Machine-learning estimates, not calculations

monoclinic ZrO2, one Ni atom in place of a host Zr atom directly beside S on the O sublattice; surrogate HSE06 (remark: shallow levels aren't counted); transition level above valence band (-2/-3) 4.96 eV
HfZrO4 [Pc], missing oxygen atom beside a Ca_Zr substitution, an ordered alloy; ML-HSE06 (remark: shallow levels aren't counted); ε(-1/-2) − E_V 4.66 eV
MgO [Fm-3m], Y-on-Mg substitution and the Zr-on-Mg substitution side by side; ML-predicted HSE06 (remark: shallow levels aren't counted); +3/+2 thermodynamic level (from VBM) 4.22 eV
monoclinic HfO2, Ta_Hf substitution paired with an extra, interstitial Li atom; ML-predicted HSE06 (remark: shallow levels aren't counted); transition level above valence band (+2/+1) 4.24 eV
wurtzite AlN, manganese on the aluminum site next to a tin atom occupying an aluminum site; estimated HSE06 (remark: shallow levels aren't counted); transition level above valence band (+2/+1) 0.8 eV
hafnon, HfSiO4, Mo_Si-Ni_i pair; ML-estimated HSE06 (remark: shallow levels aren't counted); ε(-2/-3) above the valence band maximum 6.82 eV
wurtzite ZnO [P63mc], nearest-neighbor pair of titanium in place of one zinc atom and indium replacing a zinc atom; ML-estimated HSE06 (remark: shallow levels aren't counted); +2/+1 thermodynamic level (from VBM) 2.33 eV
bulk 2H-WS2, As on S's site next to a vacancy of W; ML-HSE06 (remark: shallow levels aren't counted); energy of the 0/-1 transition above the valence band top 0.44 eV
zinc-blende InP, Sn substituting for In directly beside an interstitial Co atom; surrogate HSE06 (remark: shallow levels aren't counted); transition level above valence band (+2/+1) 1.29 eV
α-quartz SiO2, nearest-neighbor pair of a hydrogen interstitial and a gallium atom occupying a silicon site; surrogate HSE06 (remark: shallow levels aren't counted); transition level for 0/-2 relative to the VBM 6.44 eV
alpha-Al2O3, copper replacing an aluminum atom next to phosphorus on the aluminum site; ML-predicted HSE06 (remark: shallow levels aren't counted); transition level above valence band (-4/-6) 7.88 eV
beta-Si3N4 [P63/m], extra C atom between lattice sites and B on the Si sublattice on neighbouring sites; surrogate HSE06 (remark: shallow levels aren't counted); position of the 0/-1 level above the VBM 3.38 eV